Estimated by a model fitted to DFT

We ran ML-r2SCAN+rVV10 on a Sc₃InN(110)/Mo₂N(001) stack and found that its separation work is 2.4 J/m^2.
We ran ML-r2SCAN+rVV10 on a Pt(111)/ScSe(100) stack and found that its separation work is 3.2 J/m^2.
We ran ML-r2SCAN+rVV10 on a NdSe(100)/Li₃PO₄(101) stack (remark: this method failed a lab check: work of separation) and found that its separation work is 0.8 J/m^2.
We ran ML-r2SCAN+rVV10 on a CaHBr(001)/PbS(100) stack and found that its separation work is 0.2 J/m^2.
When P42/mnm MoO2(100) on I41/amd ScPO4(110) is calculated with ML-r2SCAN+rVV10 (remark: this method failed a lab check: work of separation), the separation work is 2.1 J/m^2.
When I41/amd WB(001) on P42/mnm RuO2(110) is calculated with ML-r2SCAN+rVV10, the separation work is 2.6 J/m^2.
We ran ML-r2SCAN+rVV10 on Na(110) on SiO2(0001) (quartz structure) (remark: this method failed a lab check: a work of adhesion's change between two substrates) and found that its ideal work of separation (W_sep) is 0.4 J/m^2.
We ran ML-r2SCAN+rVV10 on a NbAs(101)/t-HfO₂(101) stack (remark: this method failed a lab check: work of separation) and found that its separation work is 1.5 J/m^2.
We ran ML-r2SCAN+rVV10 on a SrGd₂O₄(001)/BaSnO₃(110) stack and found that its separation work is 1.8 J/m^2.
We ran ML-r2SCAN+rVV10 on Ibam Ti6Ge5(010) on F-43m AlAs(100) (remark: this method failed a lab check: work of separation) and found that its separation work is 1.8 J/m^2.
We ran ML-r2SCAN+rVV10 on Fe(110) on PtSi(011) (MnP structure) (remark: this method has passed no lab check, and failed one on pairs that react) and found that its ideal work of separation (W_sep) is 3.4 J/m^2.
We ran ML-r2SCAN+rVV10 on a TiAl(101)/VB₂(10-11) stack and found that its separation work is 3.9 J/m^2.
We ran ML-r2SCAN+rVV10 on a CaZn₂As₂(0001)/BeSe(110) stack and found that its separation work is 0.4 J/m^2.
When a NbAu₂(11-20)/Ba₂ZnN₂(101) stack is calculated with ML-r2SCAN+rVV10 (remark: this method failed a lab check: work of separation), the separation work is 0.9 J/m^2.
We ran ML-r2SCAN+rVV10 on a BaNbO₃(110)/Cu₂S(101) stack (remark: this method failed a lab check: work of separation) and found that its separation work is 1.2 J/m^2.
When a MnPd(110)/Nb₅Se₄(110) stack is calculated with ML-r2SCAN+rVV10, the separation work is 1.8 J/m^2.
When a SiS₂(110)/RuS₂(100) stack is calculated with ML-r2SCAN+rVV10, the separation work is 0.6 J/m^2.
When a Ti₃InN(100)/MgI₂(0001) stack is calculated with ML-r2SCAN+rVV10 (remark: this method failed a lab check: work of separation), the separation work is 0.3 J/m^2.
We ran ML-r2SCAN+rVV10 on a TaSb₂(20-1)/SrGa₄O₇(100) stack (remark: this method failed a lab check: work of separation) and found that its separation work is 1.1 J/m^2.
When an Ir₂Si(010)/Hf(10-10) stack is calculated with ML-r2SCAN+rVV10, the separation work is 5.1 J/m^2.
When a Ca(100)/LaMg₂(100) stack is calculated with ML-r2SCAN+rVV10, the separation work is 1.3 J/m^2.
We ran ML-r2SCAN+rVV10 on Be(0001) on top of Fe2P-structured Pd₂Si(11−21) (remark: this method has passed no lab check, and failed one on pairs that react) and found that its ideal work of separation (W_sep) is 2.8 J/m^2.
When a Nb₆C₅(11-1)/Ti₂O(10-10) stack is calculated with ML-r2SCAN+rVV10, the separation work is 4.7 J/m^2.
We ran ML-r2SCAN+rVV10 on a Sb₂Te₃(0001)/CaAgAs(0001) stack and found that its separation work is 0.6 J/m^2.
We ran ML-r2SCAN+rVV10 on a FeNi(100)/NbSb₂(10-1) stack and found that its separation work is 2.4 J/m^2.
We ran ML-r2SCAN+rVV10 on a ThCu₂P₂(0001)/InP(111)B stack and found that its separation work is 1.2 J/m^2.
When a Cu₂GeSe₃(010)/CuInS₂(110) stack is calculated with ML-r2SCAN+rVV10, the separation work is 1.2 J/m^2.
When Ce(001) on top of rock salt-structured VC(001) is calculated with ML-r2SCAN+rVV10 (remark: this method has passed no lab check, and failed one on pairs that react), the ideal work of separation (W_sep) is 2.8 J/m^2.
When a MnGa(001)/CuInSe₂(101) stack is calculated with ML-r2SCAN+rVV10 (remark: this method failed a lab check: work of separation), the separation work is 2.1 J/m^2.
When a PdHg(111)/Na(110) stack is calculated with ML-r2SCAN+rVV10, the separation work is 1.5 J/m^2.
When Pm-3m SrTiO3(110) on Pnma SrSnO3(001) is calculated with ML-r2SCAN+rVV10, the separation work is 3 J/m^2.
We ran ML-r2SCAN+rVV10 on a SrSn₂As₂(0001)/Bi₂Te₂S(0001) stack (remark: this method failed a lab check: work of separation) and found that its separation work is 0.4 J/m^2.